amorphous Ge<sub>24</sub>Sb<sub>19</sub>Se<sub>36</sub>Te<sub>21</sub> was studied in ML-r²SCAN+rVV10 (remark: a learned potential made the glass), where its formation energy equals -0.09 eV/atom. Within ML-r²SCAN+U, Cs<sub>3</sub>Cu<sub>2</sub>O<sub>5</sub> in Cmme is found to have a hole mass of 11.7 m_e. Within ML-DFT-r2SCAN, Sc<sub>8</sub>P<sub>3</sub>Te<sub>4</sub>S in R-3m is found to have a plasma frequency of 2.95 eV. amorphous 83HfO<sub>2</sub>–9.4Y<sub>2</sub>O<sub>3</sub>–7.6Ta<sub>2</sub>O<sub>5</sub> (mol%) was studied in ML-DFT-r2SCAN (remark: a learned potential made the glass), where its static dielectric constant equals 19.5. Ta (110) deposited on LaAlO<sub>3</sub> (10−10) was studied in ML-r²SCAN+rVV10 with HSE06 band edges, where its electron barrier equals 1.38 eV. Within ML-DFT-r2SCAN, Gd2Ag12Al5 in I4/mmm is found to have a plasma frequency of 3.94 eV. Er<sub>2</sub>Pd<sub>6</sub>Be in Fm-3m was studied in ML-DFT-r2SCAN, where its plasma frequency equals 3.29 eV. Within ML-r²SCAN+rVV10, amorphous 59.2SnO<sub>2</sub>–26.8Ga<sub>2</sub>O<sub>3</sub>–14.1In<sub>2</sub>O<sub>3</sub> (mol%) (remark: a learned potential made the glass) is found to have a Young's modulus of 124 GPa. Within ML-DFT-r2SCAN, KRhCd<sub>3</sub> in Imma is found to have a plasma frequency of 3.16 eV. amorphous Zn48Ge44Ti8 oxide was studied in ML-r²SCAN+rVV10 (remark: a learned potential made the glass), where its density equals 4.86 g/cm³. Within ML-DFT-r2SCAN, HfGa<sub>2</sub>O<sub>5</sub> in P2<sub>1</sub>/c (remark: without LO-TO splitting) is found to have a top optical phonon of 829 cm-1. Al<sub>2</sub>O<sub>3</sub> covered by crystalline Au<sub>3</sub>Ag, with 4.5 interfacial O atoms per nm² was studied in ML-DFT-r2SCAN (remark: a learned potential made the glass; this method failed a lab check), where its effective work function equals 6.42 eV. the cubic GaSb (100)/rock-salt TmN (100) interface was studied in ML-r²SCAN+rVV10 (remark: this method failed a lab check), where its work of separation equals 0.95 J/m². Within ML-DFT-r2SCAN, Si(CN<sub>2</sub>)<sub>2</sub>(2 1 1) surface in P-4n2 is found to have an ionization energy of 6.02 eV. The Ag interstitial in Co<sub>2</sub>Hf<sub>3</sub>O<sub>8</sub> in C2/m was studied in an ML model of the study of a defect (r²SCAN, against HSE06's band edges, with one trapped carrier's self-interaction removed) (remark: further charges may be stable), where its defect's formation energy in mid-gap, under the growth that favours it equals 1.81 eV. BaIn2Br6 in R3 was studied in ML-r²SCAN+rVV10, where its shear modulus equals 4.52 GPa.